These calculated values have been blurred a little, so none is exact.

Next is In for Ge in the film (site 15, with 5 Ti, 2 Ge and 2 Si as neighbours) at a contact of amorphous Ti0.50(Si,Ge)0.50 on Si0.5Ge0.5, wide sample 4, where approximate r²SCAN (VASP, unrelaxed, spin orbit: False) puts the change in electron Schottky barrier height at about 0.0 eV.
At the approximate HSE06 with spin–orbit coupling level, the segregation energy relative to the bulk for the antimony impurity occupying silicon site 1 in plane 4, surrounded by 4 Si, at an amorphous Ni0.50Si0.50 contact on silicon (sample 1) is about -0.4 eV.
For the migration energy in the (0 0 1) plane of B migration by the interstitial mechanism in ZnO (P63mc, wurtzite, charge +3), approximate DFT-HSE06 yields 1.46 eV.
Within the approximate DFT-HSE06 approximation, the binding energy Eb for neutral pair from neutral constituents (positive means attraction) for a B–H defect pair (B_Be–H_i) in wurtzite BeO (P63mc) takes the value 5.10 eV.
For the E(solute at interface) − E(solute in bulk Si0.75Ge0.25) for Li_i at the Si0.75Ge0.25/Si(001) heterointerface (0.84×10¹⁴ atoms/cm²) (remark: the alloy is an ordered stand-in), the approximate DFT-r2SCAN value is 0.0 eV.
For reference, the approximate DFT-HSE06 charge-state transition level (2−/−) under the CBM for N on S's site next to a vacancy of S in 2H-WS2 (P63/mmc) (remark: N_S–v_S(-2) has its parts in two layers) is about 0.62 eV.
The predicted E(solute at interface) − E(solute in bulk Si0.5Ge0.5) for C in place of Ge or Si at the interface of Si0.5Ge0.5 on Si(001) (1.69×10¹⁴ per cm²) (remark: the alloy is an ordered stand-in), using approximate DFT-r2SCAN, is -0.23 eV.
